CaF2(111) [Fm-3m]/YF3(010) [Pnma]
functional: ML-r²SCAN+rVV10
remark: this method failed a lab check
work of separation: 0.8 J/m²

SrCu2O2(101) [I41/amd]/ZrOS(100) [P213]
functional: ML-r²SCAN+rVV10
remark: this method failed a lab check
work of separation: 2.1 J/m²

PbSb2O6(11-20) [P-31m]/ZnO2H2(101) [P212121]
functional: ML-r²SCAN+rVV10
remark: this method failed a lab check
work of separation: 1.3 J/m²

P4/mmm TaRu(101) on Im-3m W(110), fit 3
functional: ML-r²SCAN+rVV10
remark: this method failed a lab check
work of separation: 5.7 J/m²

Pbcn Mo2C(010) on I4/mcm Ba3TiS5(001)
functional: ML-r²SCAN+rVV10
remark: this method failed a lab check
work of separation: 1.5 J/m²

I4/mmm Hf3Te2(001) on I4/mmm SnF4(001)
functional: ML-r²SCAN+rVV10
remark: this method failed a lab check
work of separation: 0.4 J/m²

R-3m YOF(0001) on P3221 SiO2(10-10)
functional: ML-r²SCAN+rVV10
remark: this method failed a lab check
work of separation: 2.0 J/m²

F-43m BN(110) on P4/nmm LaSF(001)
functional: ML-r²SCAN+rVV10
remark: this method failed a lab check
work of separation: 0.4 J/m²